Source of all values: a machine-learned model estimating the named method's output, not calculations or measurements. Some random noise has been added.

The short answer is that the estimated hybrid DFT (HSE06) pair binding energy for neutral defects (positive if bound) for an Ag$_\text{i}$-Cd$_\text{Ge}$ pair in diamond-cubic germanium is about 1.6 eV.
If estimated hybrid DFT (HSE06) is used for the hydrogen-hafnium pair (H_{i}–Hf_{i}) in zinc blende Si0.5Ge0.5 (ordered alloy), the resulting pair binding energy for neutral defects (positive means attraction) is about 1.5 eV.
The table lists the estimated hybrid DFT (HSE06) overall cluster binding energy (all species neutral, positive when more stable than the fully separated parts) for a single Sn3BiV defect in Si as about 4.4 eV.
With the estimated hybrid DFT (HSE06) functional, the pairing energy (isolated defects minus complex) for neutral pair from neutral constituents for a nearest-neighbor Cᵢ–Crᵢ pair in diamond cubic elemental silicon (No. 227) works out to 1.0 eV.
The short answer is that the estimated hybrid DFT (HSE06) pairing energy for neutral defects (isolated defects minus complex) for Clᵢ-Ga(Si) in Si-I is 0.77 eV.
Result for Nb on Si's site next to interstitial Fe in diamond cubic Si (Fd-3m), estimated hybrid DFT (HSE06) level, E_bind (neutral pair from neutral constituents, positive = bound): 1.7 eV.
